Surrogate-model predictions for materials that may not exist (not first-principles results):

[ML-r2SCAN] Cd2SnSiP4 [I-4]: compression modulus = 73 GPa
[ML-PBEsol] Ag4Bi3Sb [P3m1, #156]: G = 16.0 GPa
[ML-r2SCAN+rVV10 with HSE06 band edges] NbSe2 (0001)/Na2Te (111) (remark: this method failed a lab check): E_c − E_F at the interface = 2.55 eV
[ML-r2SCAN] copper containing dissolved germanium at 500 kelvin: ΔG_seg at grain boundaries = -0.39 eV
[ML-r2SCAN] Sc5Si [Cmcm], (010) surface: surface formation energy = 1.23 J m-2
[ML-r2SCAN+rVV10] CaO [Fm-3m], (100) surface: E_vac − E_VBM = 4.31 eV
[ML-r2SCAN+U] Sr2NiF6 [P42/mnm]: predicted electronic band gap = 5.38 eV
[ML-HSE06 with spin–orbit coupling] Ge–Si1−xGex (x = 0.1875) heterointerface, strained to GaAs (110) (remark: this method failed a lab check): valence-band edge of the first layer above that of the second layer = 0.50 eV
[ML-r2SCAN] HgNiO2 [P-62m]: G = 28.1 GPa
[ML-r2SCAN+rVV10] Ru (10-11)/h-BN monolayer: energy per unit area to separate the interface into unrelaxed slabs = 0.66 J m-2
[ML-r2SCAN] Ta18Al6VW7 [P21/c, #14]: Drude plasma energy ħΩ_p = 2.35 eV
[ML-r2SCAN] Mn61La28Zr11 metallic glass (at.%) (remark: a learned potential made the glass): material density = 6.13 g/cm^3
[ML-r2SCAN with HSE06 band edges] CaAl2O4 [Fd-3m], Be on Al's site, in the growth that favours it most (remark: further charges may be stable): formation energy with the Fermi level at midgap = 1.23 eV
[ML-HSE06] Ca2AlNbO6 [C2/m, #12]: ε_inf = 4.04
[ML-PBE0] Hf2SnPoO8 [I-42m, #121]: predicted electronic band gap = 4.94 eV
[ML-r2SCAN+rVV10] indium antimonate (InSbO4) [P2/c, #13]: heat of formation = -1.76 eV atom⁻¹